Neural-network predictions for materials that may not exist (not calculations)

[ML-r2SCAN meta-GGA] Sr2Ir3O9 [Pnma, #62]: bulk modulus = 129 GPa
[ML-r2SCAN meta-GGA] double perovskite La2ZnPtO6(010) surface, from the bulk band edges: valence band maximum below the vacuum level = 5.55 eV
[ML-r2SCAN+rVV10] C29H28O4 [I-4, #82]: formation energy from the elements = -0.12 eV per atom
[ML-r2SCAN meta-GGA] Ba3P3N7 [P2/c, #13], temperature: 300 K: κ_L (isotopically pure) = 6.3 W/(m K)
[ML-r2SCAN meta-GGA] Mo3Ge deposited on InAlP2 (110): interfacial energy = 1.28 J/m2
[an ML model of the bands' velocities (r2SCAN, with PBEsol's spin-orbit correction)] ScRuN [Pmma]: intraband plasma energy at the r2SCAN level = 4.80 eV
[ML-r2SCAN+rVV10 with HSE06 band edges] CuAl (001)/KMnF3 (110) interface (remark: this method failed a lab check): φ_Bn = 2.28 eV
[ML-DD-RSH-CAM] Cu2CdSnS4 [I-42m, #121], point defect In_Cd (remark: further charges may be stable): E(+/0) - E_VBM = 1.55 eV
[ML-r2SCAN meta-GGA] TaNiRhPd [Pmmm]: formation energy from the elements = -0.44 eV per atom
[ML-r2SCAN+rVV10] Na2MgAlFe4 [Cc, #9]: modulus of rigidity (G) = 21.8 GPa
[ML-r2SCAN meta-GGA] ThZr5N8 [P4332, #212], neutral point defect v_N, N-rich: formation energy = 2.75 eV
[ML-r2SCAN meta-GGA] Si-doped hcp-Co at 550 K: free energy of solute segregation to grain boundaries = -0.26 eV